Estimated by a model fitted to DFT

{"compound": "bixbyite diindium trioxide", "system": "La_{In}-Oᵢ pair", "method": "ML-estimated DFT-HSE06", "remark": "shallow levels aren't counted", "(0/2−) transition level above the valence band [eV]": 2.41}
{"compound": "CuAu-I ordered InGaAs2", "space_group": "P-4m2", "system": "Al on Ga's site next to Si on Ga's site, an ordered alloy", "method": "estimated DFT-HSE06", "binding energy for Fermi level in the middle of the gap (positive means attraction) [eV]": -0.03}
{"compound": "diamond cubic Si", "space_group": "Fd-3m", "system": "Be on Si's site next to Pt on Si's site", "method": "surrogate DFT-HSE06", "remark": "shallow levels aren't counted", "(0/−) acceptor level above the valence band [eV]": 0.75}
{"compound": "zinc-blende gallium monoarsenide", "system": "As_{Ga}-Crᵢ pair", "method": "ML-DFT-HSE06", "remark": "shallow levels aren't counted", "(+/0) donor level above the valence band [eV]": 0.92}
{"compound": "wurtzite gallium mononitride", "system": "P_{N}-Sr_{Ga} pair", "method": "ML-DFT-HSE06", "remark": "shallow levels aren't counted", "(0/−) acceptor level above the valence band [eV]": 1.19}
{"compound": "diamond-cubic germanium", "system": "C_{Ge}-Zr_{Ge} pair", "method": "estimated DFT-HSE06", "binding energy for (C_{Ge}–Zr_{Ge}) (q = 0) from C_{Ge} (q = 0) + Zr_{Ge} (q = 0) (positive means attraction) [eV]": 0.63}
{"compound": "zinc-blende Si₀.₅Ge₀.₅", "system": "Au_{Si}-Ga_{Ge} pair, long-range-ordered alloy", "method": "estimated DFT-HSE06", "remark": "shallow levels aren't counted", "(0/−) acceptor level above the valence band [eV]": 0.2}
{"compound": "zinc-blende gallium(III) antimonide", "system": "In_{Ga}-Gaᵢ pair", "method": "ML-predicted DFT-HSE06", "remark": "shallow levels aren't counted", "(3+/+) transition level below the conduction band [eV]": 0.7}
{"compound": "anatase (titanium(IV) oxide)", "system": "Beᵢ-Cᵢ pair", "method": "surrogate DFT-HSE06", "binding energy for (Beᵢ–Cᵢ) (q = +2) from Beᵢ (q = +2) + Cᵢ (q = 0) (positive means attraction) [eV]": 0.46}
{"compound": "zircon-type hafnium(IV) silicate", "system": "Ge_{Hf}-Y_{Hf} pair", "method": "surrogate DFT-HSE06", "binding energy for (Ge_{Hf}–Y_{Hf}) (q = +1) from Ge_{Hf} (q = +1) + Y_{Hf} (q = 0) (positive means attraction) [eV]": 0.25}
{"compound": "monoclinic gallium sesquioxide", "system": "Cl_{O}-Te_{O} pair", "method": "surrogate DFT-HSE06", "binding energy for Fermi level in the middle of the gap (positive means attraction) [eV]": 0.15}
{"compound": "cuprite red copper oxide", "system": "Ag hopping between interstitial positions, 1+ charge state", "method": "estimated DFT-r2SCAN", "migration barrier [eV]": 0.33}
{"compound": "zinc-blende boron monoarsenide", "system": "In_{B}-Y_{B} pair", "method": "ML-DFT-HSE06", "binding energy for neutral defects (positive means attraction) [eV]": -0.08}
{"compound": "α-quartz silicon(IV) oxide", "system": "migration of the P_{O}–V_{O} pair, 1+ charge state", "method": "estimated DFT-HSE06", "migration barrier [eV]": 4.03}
{"compound": "argutite (germanium(IV) oxide)", "system": "Fe_{Ge}-Sb_{Ge} pair", "method": "ML-estimated DFT-HSE06", "binding energy for (Fe_{Ge}–Sb_{Ge}) (q = +2) from Fe_{Ge} (q = +1) + Sb_{Ge} (q = +1) (positive means attraction) [eV]": -0.2}
{"compound": "bulk 2H-tungsten(IV) sulfide", "system": "Cl hopping between interstitial positions, 1+ charge state", "method": "surrogate DFT-r2SCAN", "migration barrier [eV]": 1.24}
{"compound": "zinc-blende CdTe", "space_group": "F-43m", "system": "Br on Te's site next to Zr on Cd's site", "method": "surrogate DFT-HSE06", "binding energy for Fermi level at the conduction band minimum (positive means attraction) [eV]": 0.39}
{"compound": "α-aluminum(III) oxide", "system": "Ca_{Al}-Li_{Al} pair", "method": "ML-predicted DFT-HSE06", "remark": "shallow levels aren't counted", "(2+/+) double donor level below the conduction band [eV]": 7.71}
{"compound": "rhombohedral perovskite lanthanum aluminium oxide", "system": "Ni_{La}-V_{O} pair", "method": "surrogate DFT-HSE06", "binding energy for (Ni_{La}–V_{O}) (q = -1) from Ni_{La} (q = -1) + V_{O} (q = 0) (positive means attraction) [eV]": 0.73}
{"compound": "ordered Hf₀.₅Zr₀.₅O₂", "space_group": "Pc, #7", "system": "B_{Hf}-Mg_{Zr} pair, long-range-ordered alloy", "method": "ML-DFT-HSE06", "remark": "shallow levels aren't counted", "(+/0) donor level below the conduction band [eV]": 4.76}
{"compound": "monoclinic zirconium(IV) oxide", "system": "C_{O}-Sn_{Zr} pair", "method": "ML-DFT-HSE06", "binding energy for (C_{O}–Sn_{Zr}) (q = +2) from C_{O} (q = +2) + Sn_{Zr} (q = 0) (positive means attraction) [eV]": 1.45}
{"compound": "zircon-type ZrSiO₄", "system": "Al_{Si}-B_{Zr} pair", "method": "surrogate DFT-HSE06", "remark": "shallow levels aren't counted", "(0/−) acceptor level below the conduction band [eV]": 5.16}
{"compound": "molybdenite (moly disulfide)", "space_group": "P6₃/mmc, #194", "system": "Ca_{Mo}-P_{S} pair", "method": "ML-predicted DFT-HSE06", "binding energy for Fermi level in the middle of the gap (positive means attraction) [eV]": 0.07}
{"compound": "tetragonal tin(II) oxide", "system": "Ta hopping between interstitial positions, 1+ charge state", "method": "estimated DFT-r2SCAN", "migration barrier [eV]": 1.26}
{"compound": "3C-SiC", "space_group": "F-43m", "system": "B on Si's site next to Cl on C's site", "method": "ML-predicted DFT-HSE06", "remark": "shallow levels aren't counted", "(2+/+) double donor level above the valence band [eV]": 1.91}
{"compound": "CaF2", "space_group": "Fm-3m", "system": "vanadium migration by the interstitial mechanism, fluorite-type, charge +3", "method": "surrogate DFT-r2SCAN", "migration barrier [eV]": 2.06}
{"compound": "monoclinic hafnium(IV) oxide", "system": "La_{Hf}-Mn_{Hf} pair", "method": "ML-predicted DFT-HSE06", "binding energy for (La_{Hf}–Mn_{Hf}) (q = 0) from La_{Hf} (q = -1) + Mn_{Hf} (q = +1) (positive means attraction) [eV]": 0.69}
{"compound": "zinc-blende aluminium arsenide", "system": "B_{Al}-Alᵢ pair", "method": "surrogate DFT-HSE06", "binding energy for (B_{Al}–Alᵢ) (q = +1) from B_{Al} (q = 0) + Alᵢ (q = +1) (positive means attraction) [eV]": 0.78}
{"compound": "2H-aluminium nitride", "system": "C_{Al}-Crᵢ pair", "method": "ML-predicted DFT-HSE06", "binding energy for (C_{Al}–Crᵢ) (q = +4) from C_{Al} (q = +1) + Crᵢ (q = +3) (positive means attraction) [eV]": 0.08}
{"compound": "zinc-blende ZnSe", "system": "migration of the As_{Se}–V_{Se} pair, neutral charge state", "method": "ML-DFT-r2SCAN", "migration barrier [eV]": 1.91}
{"compound": "2H-tungsten(IV) selenide", "system": "Ca_{W}-Si_{Se} pair", "method": "ML-DFT-HSE06", "remark": "shallow levels aren't counted", "(−/2−) double acceptor level above the valence band [eV]": 0.91}
{"compound": "Pt", "space_group": "Fm-3m", "system": "H migration by the interstitial mechanism, fcc", "method": "ML-DFT-r2SCAN", "migration barrier [eV]": 0.7}